Surrogate-model predictions

Calculations on W on Hf's site next to a vacancy of Hf in HfO2 [Pca21] with estimated HSE06 yield a binding energy (positive if they attract) (Fermi level at the host's own trapped hole's level) of 0.19 eV.